# Estimates from a network trained on simulations

Q: What does ML-HSE give for the (001) surface of Cs3Sr2USe6 (C2/m) (from the bulk band edges)?
A: The ionisation energy is 3.1 eV.

Q: What does ML-r²SCAN give for the (101) surface of cesium beryllium fluoride Cs₃BeF₅ (I4/mcm, No. 140) (from the bulk band edges)?
A: The ionisation energy is 6.5 eV.